Estimates for ideal, clean interfaces

Pnma GeSe(100) on F-43m YNiBi(100); ML-r2SCAN+rVV10; work of separation: 1.14 J/m²
tetragonal CuInSe₂(110) covered by cubic ErAuSn(110); ML-r2SCAN+rVV10; work of separation: 1.48 J/m²
fluorite CaF₂(110) covered by rhombohedral BaSnF₆(112̄0); ML-r2SCAN+rVV10; work of separation: 0.44 J/m²
tetragonal MoO₂(100) covered by CaCu5-type YCo₅(0001); ML-r2SCAN+rVV10; work of separation: 2.22 J/m²
P63/mmc Ti2InN(0001) on Fm-3m PbSe(100); ML-r2SCAN+rVV10 (remark: this method failed a lab check: work of separation); work of separation: 3.13 J/m²
triclinic CaGe₂O₅(010) covered by cubic LaRh₂(111); ML-r2SCAN+rVV10 (remark: this method failed a lab check: work of separation); work of separation: 1.4 J/m²
tetragonal SmSF(001) covered by cubic HfN(100); ML-r2SCAN+rVV10 (remark: this method failed a lab check: work of separation); work of separation: 1.77 J/m²
Pm-3m MgPd(110) on Pnma Ru2Si(001); ML-r2SCAN+rVV10; work of separation: 2.92 J/m²
trigonal CaCd₂P₂(101̄1) covered by trigonal Se(101̄0); ML-r2SCAN+rVV10; work of separation: 0.46 J/m²
orthorhombic BaPd(010) covered by rock-salt TbTe(100); ML-r2SCAN+rVV10; work of separation: 0.72 J/m²
rhombohedral RbLaSe₂(0001) covered by rhombohedral KDyS₂(101̄4); ML-r2SCAN+rVV10; work of separation: 0.3 J/m²
tetragonal Cu₂HgGeS₄(110) covered by orthorhombic ScSi(010); ML-r2SCAN+rVV10 (remark: this method failed a lab check: work of separation); work of separation: 1.92 J/m²
cubic InAs(110) covered by trigonal MgBe₂N₂(0001); ML-r2SCAN+rVV10; work of separation: 0.36 J/m²
AgMg(110) on top of Ca-terminated orthorhombic perovskite-type CaSnO₃(010); ML-r2SCAN+rVV10 (remark: this method failed a lab check: a work of adhesion's change between two substrates); work of separation: 1.08 J/m²
tetragonal SnF₄(001) covered by cubic LiCl(100); ML-r2SCAN+rVV10; work of separation: 0.15 J/m²
Imm2 Cu2GeTe3(121) on P63/mmc Na3Sb(10-10); ML-r2SCAN+rVV10 (remark: this method failed a lab check: work of separation); work of separation: 0.75 J/m²
β-BaO₂H₂(001) covered by orthorhombic NiGe(001); ML-r2SCAN+rVV10 (remark: this method failed a lab check: work of separation); work of separation: 0.54 J/m²
Pm-3m NiAl(110) on P63/mcm Hf5Si3(10-10); ML-r2SCAN+rVV10; work of separation: 3.75 J/m²
trigonal GeO₂(011̄1) covered by rhombohedral BaSnF₆(011̄2); ML-r2SCAN+rVV10; work of separation: 1.35 J/m²
cubic K₂Se(110) covered by trigonal SiO₂(101̄0); ML-r2SCAN+rVV10; work of separation: 1.36 J/m²
tetragonal CuGaS₂(101) covered by tetragonal MoSi₂(101); ML-r2SCAN+rVV10 (remark: this method failed a lab check: work of separation); work of separation: 1.52 J/m²
La(001) on top of Ta-terminated aluminium diboride-type TaB₂(0001); ML-r2SCAN+rVV10 (remark: this method has passed no lab check, and failed one on pairs that react); work of separation: 2.87 J/m²
P-3m1 SnSe2(0001) on P-6m2 InSe(0001); ML-r2SCAN+rVV10; work of separation: 0.27 J/m²
Cmcm Fe3Al2Si4(010) on P21/m MoTe2(001); ML-r2SCAN+rVV10; work of separation: 0.94 J/m²
tetragonal Pb₂ZrTiO₆(110) [perovskite (100)] covered by orthorhombic SrNbO₃(010); ML-r2SCAN+rVV10 (remark: this method failed a lab check: work of separation); work of separation: 3 J/m²
Fm-3m Ir(110) on I4/m Zr5Te4(100); ML-r2SCAN+rVV10; work of separation: 3.72 J/m²
Pm-3m TiRu(100) on P63/mmc V2AlC(0001); ML-r2SCAN+rVV10; work of separation: 5.31 J/m²
Fm-3m ThSe(100) on Pnma SrNbO3(010); ML-r2SCAN+rVV10; work of separation: 2.18 J/m²
monoclinic LaTaO₄(100) covered by tetragonal AlInP₂(112) [zincblende (110)]; ML-r2SCAN+rVV10; work of separation: 1.19 J/m²
Pnma HfSi(110) on R-3m RbLaSe2(10-14); ML-r2SCAN+rVV10 (remark: this method failed a lab check: work of separation); work of separation: 0.88 J/m²
trigonal CdAs₂O₆(101̄1) covered by monoclinic Nb₂Se(100); ML-r2SCAN+rVV10 (remark: this method failed a lab check: work of separation); work of separation: 2.32 J/m²
cubic RuAl(100) covered by hexagonal AuSn(101̄1); ML-r2SCAN+rVV10; work of separation: 3.88 J/m²